Estimated by a model fitted to DFT

F-43m CuI(110) on P42/mnm GeO2(100) by ML-predicted r²SCAN+rVV10 -> interface separation energy 0.4 J/m2
Fm-3m HoAs(100) on Fm-3m ScAs(100) by ML-predicted r²SCAN+rVV10 -> interface separation energy 0.8 J/m2
P-3m1 ZrTe2 (0001)/Im-3m Ra (100) by ML-predicted r²SCAN+rVV10 -> interface separation energy 0.96 J/m2
P-6m2 MoP (10-11)/Cmcm TlI (010) by ML-predicted r²SCAN+rVV10 (remark: this method failed a lab check: work of separation) -> interface separation energy 0.88 J/m2
P212121 GeF2(011) on P-4m2 InGaSb2(100) [zincblende (110)] by ML-predicted r²SCAN+rVV10 -> interface separation energy 0.25 J/m2
Pm-3m VTc (110)/Pm-3m LaPd3 (100) by ML-predicted r²SCAN+rVV10 -> interface separation energy 4 J/m2
Pbcn Mo2C (010)/Fm-3m Pd (110) by ML-predicted r²SCAN+rVV10 -> interface separation energy 4.35 J/m2
Fm-3m Pd(111) on I41/amd Sn(100) by ML-predicted r²SCAN+rVV10 -> interface separation energy 3.29 J/m2
I4/mcm Fe2B(101) on P63/mmc Lu(10-10) by ML-predicted r²SCAN+rVV10 -> interface separation energy 3.79 J/m2
Pm-3m Ni3Ge (100)/Pnma CaSnO3 (010) by ML-predicted r²SCAN+rVV10 (remark: this method failed a lab check: work of separation) -> interface separation energy 2.55 J/m2
Pm-3m NiAl (110)/Fm-3m KH (100) by ML-predicted r²SCAN+rVV10 (remark: this method failed a lab check: work of separation) -> interface separation energy 0.49 J/m2
P4/nmm HfSiS (001)/Pnnm CuSe2 (101) by ML-predicted r²SCAN+rVV10 -> interface separation energy 0.3 J/m2
Pnma FeB(110) on P-6m2 MoP(10-11) by ML-predicted r²SCAN+rVV10 -> interface separation energy 3.55 J/m2
F-43m GaAs (100)/I-42m Cu2WS4 (001) by ML-predicted r²SCAN+rVV10 -> interface separation energy 0.5 J/m2
P-6m2 MoC (11-20)/Pm-3n Mo3Ga (100) by ML-predicted r²SCAN+rVV10 -> interface separation energy 5.52 J/m2
Pnma Fe3C (010)/P63/mcm Nb5N6 (0001) by ML-predicted r²SCAN+rVV10 -> interface separation energy 2.81 J/m2
Re (0001) in contact with SiO2 (111) (α-cristobalite structure) by ML-predicted r²SCAN+rVV10 (remark: this method failed a lab check: a work of adhesion's change between two substrates) -> work of interfacial separation per unit area 1 J/m2
P213 CoSi(100) on C2/m Ni3Sn4(001) by ML-predicted r²SCAN+rVV10 -> interface separation energy 2.42 J/m2
I4/m Ba2CaWO6 (110)/I4/mmm SnF4 (001) by ML-predicted r²SCAN+rVV10 -> interface separation energy 0.6 J/m2
Pm-3m Sc3InN (110)/R-3c Ti2O3 (0001) by ML-predicted r²SCAN+rVV10 -> interface separation energy 2.5 J/m2
Fm-3m SnF3 (100)/Pnnm RuAs2 (101) by ML-predicted r²SCAN+rVV10 -> interface separation energy 0.65 J/m2
Fm-3m HfN (100)/Fm-3m Pt (100) by ML-predicted r²SCAN+rVV10 -> interface separation energy 4.71 J/m2
R3m NiS (10-11)/P42/ncm AuBr (001) by ML-predicted r²SCAN+rVV10 (remark: this method failed a lab check: work of separation) -> interface separation energy 0.24 J/m2
P63/mmc Zr (10-10)/I4/mcm BaTe2 (112) by ML-predicted r²SCAN+rVV10 (remark: this method failed a lab check: work of separation) -> interface separation energy 2.05 J/m2
Immm Nb3B4 (001)/P42/mnm NiF2 (110) by ML-predicted r²SCAN+rVV10 (remark: this method failed a lab check: work of separation) -> interface separation energy 1.31 J/m2
Im-3m Li(110) on Immm RbO(001) by ML-predicted r²SCAN+rVV10 (remark: this method failed a lab check: work of separation) -> interface separation energy 0.15 J/m2
C2/c LuNbO4 (22-1)/Fd-3m Si (111) by ML-predicted r²SCAN+rVV10 -> interface separation energy 1.9 J/m2
Im-3m Li (100)/Pm-3m ZrRh3 (100) by ML-predicted r²SCAN+rVV10 -> interface separation energy 2.94 J/m2
P63/mmc Ta4AlC3(0001) on Pnma PdGe(111) by ML-predicted r²SCAN+rVV10 -> interface separation energy 3.79 J/m2
Fm-3m PtIn2 (110)/Ccce AuSn4 (010) by ML-predicted r²SCAN+rVV10 -> interface separation energy 1.26 J/m2
Pm-3m HfIr3 (100)/Fm-3m HfC (100) by ML-predicted r²SCAN+rVV10 -> interface separation energy 3.9 J/m2
I-42d SiO2 (001)/P-3m1 Pr2O2S (0001) by ML-predicted r²SCAN+rVV10 -> interface separation energy 2.28 J/m2